Machine-learning estimates, not calculations

When GaSb (100) on KGa$_{3}$ (112) is calculated with ML-r2SCAN+rVV10, the work of interfacial separation is 1.2 J m-2.
When CaO$_{2}$ (001) on ZnSiN$_{2}$ (010) is calculated with ML-r2SCAN+rVV10, the work of interfacial separation is 0.9 J m-2.
When MoC (10-11) on RuAl (111) is calculated with ML-r2SCAN+rVV10, the work of interfacial separation is 5.1 J m-2.
We ran ML-r2SCAN+rVV10 on RhSi (110) on La$_{2}$TiO$_{5}$ (100) (remark: this method failed a lab check: work of separation) and found that its work of interfacial separation is 1.6 J m-2.